Neural-network predictions for possibly hypothetical materials

When Mo(110) on LaPO4(001) (monazite structure) is calculated with ML-r2SCAN+rVV10 (remark: this method failed a lab check), the interface separation energy is 1.14 J/m². We ran ML-DFT-r2SCAN on a PtSi electrode on a-Al2O3, with 4.5 interfacial O atoms per nm² (remark: a learned potential made the glass; this method failed a lab check) and found that its effective work function is 4.81 eV.